compound	symmetry	functional	remark	maximum zone-center phonon frequency (no LO-TO splitting) [cm-1]
monoclinic tantalum niobium sulfide (TaNb2S6)	P21/c, #14	ML-HSE06	without LO-TO splitting	412
monoclinic LiZrTeO6	C2/c, #15	ML-r²SCAN	without LO-TO splitting	762
trigonal SrTiTeO6	P312, #149	ML-r²SCAN	without LO-TO splitting	700
tetragonal BeGa2SiAs4	I-4, #82	ML-r²SCANh	without LO-TO splitting	509
rhombohedral Sc8Zn2Cu3Ag3 intermetallic	R3m, #160	ML-r²SCAN	without LO-TO splitting	251
triclinic C18H28Br2O2	P-1, #2	ML-r²SCAN	without LO-TO splitting	3154
orthorhombic CuGaSeO	I212121, #24	ML-r²SCAN	without LO-TO splitting	544
orthorhombic barium beryllium zinc sulfide (BaBeZnS3)	Cmcm, #63	ML-r²SCAN	without LO-TO splitting	559
rhombohedral sodium thulium selenide (NaTmSe2)	R-3m, #166	ML-r²SCAN	without LO-TO splitting	196
monoclinic BaAu2SiS4	C2/c, #15	ML-r²SCAN	without LO-TO splitting	528
BiZnS2	P21/c	ML-r²SCAN+rVV10	without LO-TO splitting	323
monoclinic cadmium copper tin fluoride (Cd2CuSn3F12)	P2/m, #10	ML-r²SCAN+rVV10	without LO-TO splitting	498
monoclinic nickel chromium telluride (NiCrTe4)	C2/m, #12	ML-r²SCAN+rVV10	without LO-TO splitting	239
orthorhombic cadmium zinc telluride (CdZn3Te4)	Amm2, #38	ML-r²SCAN+rVV10	without LO-TO splitting	188
Mg6As3P	Ia-3	ML-r²SCAN+rVV10	without LO-TO splitting	350
triclinic KCN	P1, #1	ML-r²SCAN	without LO-TO splitting	2344
orthorhombic neodymium tantalum oxide (Nd3TaO7)	C2221, #20	ML-r²SCAN	without LO-TO splitting	852
Li2Ca3Ge2Te4Se2	R-3m	ML-r²SCAN+rVV10	without LO-TO splitting	333
monoclinic strontium gallium arsenide (SrGa2As2)	P21/c, #14	ML-r²SCAN+rVV10	without LO-TO splitting	261
YCr(PO4)2	P-3m1	ML-r²SCAN+U	without LO-TO splitting	1194
Li6U2Mn9Zn3F36	C222	ML-r²SCAN+U	without LO-TO splitting	518
cubic lutetium tin sulfide (Lu2SnS4)	Fd-3m, #227	ML-r²SCAN+rVV10	without LO-TO splitting	313
rhombohedral lanthanum gallium chromium oxide (La2GaCrO6)	R3, #146	ML-r²SCAN+U	without LO-TO splitting	704
Mg3Sc3Ge18H6N23	P3m1	ML-r²SCAN	without LO-TO splitting	2149
monoclinic KAuH2F8	C2/m, #12	ML-r²SCAN	without LO-TO splitting	2407
Ba2SrGe2O7	P-421m	ML-r²SCAN	without LO-TO splitting	824
tetragonal Mg3SrLu2Bi2O12	P-4m2, #115	ML-r²SCAN	without LO-TO splitting	682
Sr2FeSbS5	Pnma	ML-r²SCAN+rVV10	without LO-TO splitting	393
Ca4Nb2O9	P-1	ML-r²SCANh	without LO-TO splitting	836
Cu2SnSiGe4	P3121	ML-r²SCANh	without LO-TO splitting	350
LiTiH4·H2O	P21/c	ML-r²SCAN+rVV10	without LO-TO splitting	3048
monoclinic potassium calcium lanthanum chloride (K4Ca2LaCl11)	P21/m, #11	ML-r²SCAN+rVV10	without LO-TO splitting	282